AgNb3O8 (#14), for T = 300 K by ML-r2SCAN meta-GGA -> heat capacity at constant volume (Cv) 2.60 MJ/(m³ K)
AuPt4AlSe8 (#216), for T = 300 K by ML-r2SCAN meta-GGA -> heat capacity at constant volume (Cv) 1.80 MJ/(m³ K)
BaSe2 (#140), for T = 300 K by ML-r2SCAN+rVV10 -> heat capacity at constant volume (Cv) 1.29 MJ/(m³ K)
YNi2PaO6 (#14), for T = 300 K by ML-r2SCAN+U -> heat capacity at constant volume (Cv) 2.76 MJ/(m³ K)
Be3AlGaC3 (R-3m), at 300 K by ML-r2SCAN meta-GGA -> heat capacity at constant volume (Cv) 2.87 MJ/(m³ K)
Ni4Hg2Pb3Se9F6 (#62), for T = 300 K by ML-r2SCAN meta-GGA -> heat capacity at constant volume (Cv) 1.97 MJ/(m³ K)
Cu2InBTe2Se2 (#5), for T = 300 K by ML-r2SCAN+rVV10 -> heat capacity at constant volume (Cv) 1.67 MJ/(m³ K)
AgCa2AlO4 (#121), for T = 300 K by ML-r2SCAN meta-GGA -> heat capacity at constant volume (Cv) 2.34 MJ/(m³ K)
Na3Fe(PS4)2 (#15), for T = 300 K by ML-r2SCAN+U -> heat capacity at constant volume (Cv) 1.58 MJ/(m³ K)
Rb2Ba3Bi2Sb2TeS4 (#160), for T = 300 K by ML-r2SCAN+rVV10 -> heat capacity at constant volume (Cv) 1.15 MJ/(m³ K)
Ba3Sr2CaTe6 (#12), for T = 300 K by ML-r2SCAN+rVV10 -> heat capacity at constant volume (Cv) 1.04 MJ/(m³ K)
Sr2LuTaO6 (#14), for T = 300 K by ML-r2SCAN meta-GGA -> heat capacity at constant volume (Cv) 2.46 MJ/(m³ K)
SrLu2O4 (Cmcm), at 300 K by ML-r2SCAN meta-GGA -> heat capacity at constant volume (Cv) 2.46 MJ/(m³ K)
Y3Pb2VS8 (#166), for T = 300 K by ML-r2SCAN meta-GGA -> heat capacity at constant volume (Cv) 1.51 MJ/(m³ K)
Ca2Lu3O8 (#173), for T = 300 K by ML-r2SCAN+U -> heat capacity at constant volume (Cv) 2.47 MJ/(m³ K)
ordered BaS0.8Se0.2 (#71), for T = 300 K by ML-r2SCAN+rVV10 -> heat capacity at constant volume (Cv) 1.19 MJ/(m³ K)